Predictions of a model fitted to DFT for known or invented materials

ML-r2SCAN+rVV10 and r2SCAN run on Pb1 S2 [P63mc, #186] finished: magnitude of the piezoelectric charge constant under hydrostatic pressure = 4.69 pC/N